# A fitted model's guesses for materials that may not exist (not calculations)

ML-r2SCAN+rVV10 run on film of MoC(10-10) [P-6m2] on C(110) [Fd-3m] (remark: this method failed a lab check) finished: interfacial work of separation = 5.1 J/m^2
ML-r2SCAN+rVV10 run on C2/m CuNbO3(110) on P-4m2 InGaSb2(100) [zincblende (110)] (remark: this method failed a lab check) finished: interfacial work of separation = 0.6 J/m^2
ML-r2SCAN+rVV10 run on film of AgScO2(01-12) [R-3m] on Sr2ZnN2(001) [I4/mmm], lattice match 2 (remark: this method failed a lab check) finished: interfacial work of separation = 0.9 J/m^2
ML-r2SCAN+rVV10 run on Fm-3m Pt(111) on P63/mmc ScAl3C3(0001), fit 2 (remark: this method failed a lab check) finished: interfacial work of separation = 3.0 J/m^2
ML-r2SCAN+rVV10 run on Ia-3 Y2O3(110) on P63/mmc MoTe2(0001) (remark: this method failed a lab check) finished: interfacial work of separation = 0.4 J/m^2
ML-r2SCAN+rVV10 run on Fm-3m Rb2O(110) on Pnma SrHfO3(010) (remark: this method failed a lab check) finished: interfacial work of separation = 2.2 J/m^2
ML-r2SCAN+rVV10 run on film of MoSe2(0001) [P63/mmc] on As2Te3(001) [C2/m] (remark: this method failed a lab check) finished: interfacial work of separation = 0.3 J/m^2
ML-r2SCAN+rVV10 run on I4/mmm La2BiO2(101) on Pnma GdScO3(110) (remark: this method failed a lab check) finished: interfacial work of separation = 1.5 J/m^2
ML-r2SCAN+rVV10 run on film of Ca2GeO4(101) [Pnma] on V2O5(001) [P21/m] (remark: this method failed a lab check) finished: interfacial work of separation = 0.6 J/m^2
ML-r2SCAN+rVV10 run on film of CuTe(001) [Pmmn] on Au(111) [Fm-3m], lattice match 3 (remark: this method failed a lab check) finished: interfacial work of separation = 0.8 J/m^2
ML-r2SCAN+rVV10 run on film of NaMgAs(101) [P4/nmm] on BaZrO3(100) [Pm-3m] (remark: this method failed a lab check) finished: interfacial work of separation = 1.3 J/m^2
ML-r2SCAN+rVV10 run on film of TiO2(101) [P42/mnm] on Ta2O5(100) [C2/c] (remark: this method failed a lab check) finished: interfacial work of separation = 2.7 J/m^2
ML-r2SCAN+rVV10 run on P21/m HfTe3(001) on R-3c TeO3(11-20) (remark: this method failed a lab check) finished: interfacial work of separation = 1.0 J/m^2
ML-r2SCAN+rVV10 run on film of BaO(100) [Fm-3m] on GeS(001) [Pnma] (remark: this method failed a lab check) finished: interfacial work of separation = 0.7 J/m^2
ML-r2SCAN+rVV10 run on I41/amd YSi2(001) on I-42m Zr3GeO8(101) (remark: this method failed a lab check) finished: interfacial work of separation = 1.4 J/m^2
ML-r2SCAN+rVV10 run on film of PrScO3(101) [Pnma] on GdNbO4(110) [C2/c] (remark: this method failed a lab check) finished: interfacial work of separation = 2.2 J/m^2
ML-r2SCAN+rVV10 run on film of RbSmSe2(10-14) [R-3m] on Li2CN2(100) [I4/mmm] (remark: this method failed a lab check) finished: interfacial work of separation = 0.5 J/m^2
ML-r2SCAN+rVV10 run on film of NiAl(111) [Pm-3m] on Co2Ge(001) [Pnma] (remark: this method failed a lab check) finished: interfacial work of separation = 3.8 J/m^2
ML-r2SCAN+rVV10 run on film of RhSi(110) [P213] on Bi2Al4O9(100) [Pbam] (remark: this method failed a lab check) finished: interfacial work of separation = 0.9 J/m^2
ML-r2SCAN+rVV10 run on film of Li2Te(110) [Fm-3m] on NdGa2(10-12) [P6/mmm] (remark: this method failed a lab check) finished: interfacial work of separation = 1.1 J/m^2
ML-r2SCAN+rVV10 run on film of Ca2Ta2O7(100) [Fd-3m] on GeO2(100) [P42/mnm] (remark: this method failed a lab check) finished: interfacial work of separation = 1.0 J/m^2
ML-r2SCAN+rVV10 run on film of Bi4Si3O12(100) [I-43d] on Ta2O5(100) [C2/c] (remark: this method failed a lab check) finished: interfacial work of separation = 1.0 J/m^2
ML-r2SCAN+rVV10 run on film of VNi3(112) [I4/mmm] on GeTe(111) [Fm-3m] (remark: this method failed a lab check) finished: interfacial work of separation = 2.2 J/m^2
ML-r2SCAN+rVV10 run on film of Ca2SnO4(010) [Pbam] on ZnTe(110) [F-43m] (remark: this method failed a lab check) finished: interfacial work of separation = 0.9 J/m^2